These notes report only estimates from a machine-learned model of what the named methods would give, not calculations or measurements. Some random noise has been added.

The ML-estimated HSE06 value of the E_bind (neutral defects, positive if bound) for S_O-Fe_Hf in orthorhombic HfO₂ (Pca2₁, No. 29) is 2.28 eV.
The entry for RhGe on Ge (100) with one Cr atom in an interstitial position at the interface (remark: an idealized interface) records the ML-estimated r2SCAN segregation energy (best interface site versus semiconductor bulk, negative values favour pile-up) as -2.72 eV.
[ML-estimated r2SCAN] The segregation energy (final minus initial energy as the dopant leaves the semiconductor interior for the best interface site) for the F interstitial at the interface that Si (100) forms with a-HfO2 (remark: an idealized interface; a learned potential made the glass) is -2.2 eV.
Here the relaxed work of separation (cost per unit area of detaching the film, with the impurity on the more favourable face) for RuAl (110) in contact with IrO2 (110) across an interface containing S at an areal density of 8.3 nm^-2 (remark: this method has passed no lab check, and failed one on pairs that react) is given by ML-estimated r2SCAN+rVV10 as 0.8 J/m2.
Our ML-estimated HSE06 estimate of the binding energy (positive if they attract) (between neutral defects) for a carbon–tungsten defect pair (Cᵢ–W(Si)) in zinc-blende Si₀.₅Ge₀.₅ (an ordered alloy) is 2.9 eV.
Turning to a Si_Al-Si_O pair in rhombohedral perovskite LAO, the ML-estimated HSE06 binding energy (neutral pair from neutral constituents, positive means attraction) amounts to about 3.1 eV.
For the sodium-tungsten pair (Na_i–W_i) in cuprite (Cu2O), the ML-estimated HSE06 binding energy (positive if they attract) (between neutral defects) is 1.9 eV.
System: an extra Al atom between lattice sites at the ErS/SiGe (110) interface (remark: an idealized interface); functional: ML-estimated r2SCAN; segregation energy (negative when the best interface site is more stable than a site inside the semiconductor): -3.5 eV.
For a Be(Ga)-Sc(i) pair in CuAu-I ordered In0.5Ga0.5As (No. 115, an ordered alloy), we find the ML-estimated HSE06 E_bind (neutral pair from neutral constituents, isolated defects minus complex) to be 1.1 eV.
When Au (001) on ZnF2 (110) with H at a dose of 1.9e14 cm^-2 between them (remark: this method failed a lab check: a work of adhesion's change between two substrates) is treated with ML-estimated r2SCAN+rVV10, the relaxed adhesion energy (work per area to split the interface, minimized over which surface keeps the impurity) is 0.48 J/m2.
The table lists the ML-estimated HSE06 binding energy (positive if they attract) (between neutral defects) for S on O's site next to Sc on Ge's site in alpha-quartz GeO2 (P3121) as about 0.49 eV.
The value we adopt for the ML-estimated r2SCAN interfacial dopant segregation energy of an interface between a-Zn0.7Zr0.3O1.3 and Si (100) containing one Ag atom in an interstitial position (remark: an idealized interface; a learned potential made the glass) is -1.5 eV.
As for a layer of CuPd (110) on a substrate of YF3 (001) with B at 4.6 atoms per nm² sandwiched between them (remark: not checked against measurements), the relaxed work of separation (impurity left on the energetically preferred surface) with ML-estimated r2SCAN comes out at 0.8 J/m2.
